Surrogate-model predictions

surrogate HSE06 predicts that substitutional K on the Hf site next to S on the O sublattice in monoclinic HfO2 has a binding energy (positive if they attract) (K_Hf(-3) + S_O(0) → K_Hf–S_O(-3)) of 0.75 eV.

surrogate HSE06 predicts that Sc on Si's site next to Te on C's site in 4H-SiC has an energy gain upon Sc_Si(-1) + Te_C(+2) → Sc_Si–Te_C(+1) of 1.41 eV.